Within ML-r2SCAN with HSE06 band edges, ScAl3 on Si(001), with segregated B (remark: this method failed a lab check) is found to have an electron barrier of 0.3 eV.
Within ML-r2SCAN with HSE06 band edges, CuGa2 on CdTe(110) (remark: this method failed a lab check) is found to have an electron barrier of 0.3 eV.